Machine-learning estimates, not calculations

cubic aluminium arsenide, Ca-Ga pair (Ca_Al–Ga_Al) by ML-HSE06 (remark: shallow levels aren't counted) => charge-state transition level (0/+1) referenced to the VBM 0.06 eV
beta-trisilicon tetranitride (P63/m, no. 176), Te-vacancy pair (Te_N–V_N) by ML-HSE06 (remark: shallow levels aren't counted) => charge-state transition level (-2/-1) referenced to the VBM 4.58 eV
zinc-blende GaAs (F-43m), Ga on As's site next to K on Ga's site by estimated HSE06 (remark: shallow levels aren't counted) => charge-state transition level (0/+1) referenced to the VBM 0.29 eV
diamond cubic elemental silicon (Fd-3m, no. 227), vacancy-Fe pair (V_Si–Fe_i) by ML-HSE06 (remark: shallow levels aren't counted) => charge-state transition level (-2/-1) referenced to the VBM 1.1 eV
low quartz (silicon(IV) oxide), Ge-P pair (Ge_Si–P_Si) by ML-estimated HSE06 (remark: shallow levels aren't counted) => charge-state transition level (-1/+1) referenced to the VBM 5.52 eV
o-hafnium(IV) oxide (Pca21, no. 29), vacancy-Co pair (V_O–Co_i) by ML-estimated HSE06 (remark: shallow levels aren't counted) => charge-state transition level (0/+1) referenced to the VBM 4.45 eV
ZrSiO4 (I41/amd), Mo on Si's site next to P on O's site by ML-predicted HSE06 (remark: shallow levels aren't counted) => charge-state transition level (-2/-1) referenced to the VBM 5.98 eV
4H-carborundum (P63mc, no. 186), S-Ni pair (S_C–Ni_i) by ML-HSE06 (remark: shallow levels aren't counted) => charge-state transition level (-1/0) referenced to the VBM 3.09 eV
α-Al2O3 (R-3c), Sn on Al's site next to interstitial Be by ML-predicted HSE06 (remark: shallow levels aren't counted) => charge-state transition level (+1/+3) referenced to the VBM 4.28 eV
bixbyite diindium trioxide, Ag-Co pair (Ag_In–Co_i) by ML-HSE06 (remark: shallow levels aren't counted) => charge-state transition level (0/+1) referenced to the VBM 1.65 eV
cuprite (red copper oxide), Si-Mn pair (Si_Cu–Mn_i) by ML-predicted HSE06 (remark: shallow levels aren't counted) => charge-state transition level (+1/+2) referenced to the VBM 0.41 eV
boron nitride (F-43m, no. 216), In-Sn pair (In_B–Sn_B) by ML-estimated HSE06 (remark: shallow levels aren't counted) => charge-state transition level (+1/+2) referenced to the VBM 0.02 eV